Values estimated by a neural network for possibly hypothetical materials (not calculations).

[ML-r2SCAN meta-GGA] LiY4AlSi2 (I4/mcm) (remark: without LO-TO splitting): highest zone-center phonon frequency = 393 cm-1